Estimates, from a fitted model

ML-estimated bulk modulus K [GPa]
CsGaGeO4 44.9
YB 91
LaNiS3 84
Li2MnCl4 30.7
Nb0.1Ta0.9C0.994 344
Ge2O 43.3
DyB2N2 157
TiWAlC 199
Na8IrO6 57
MoSe3 [Pm-3m] 39.2
Ni5Te4I2O12 50.0
Co4Ru2O9 173
PSi2 [Pa-3] 79
Hf2SnSi [P63/mmc] 132
YbPd2 133
Ga2Ru2O7 224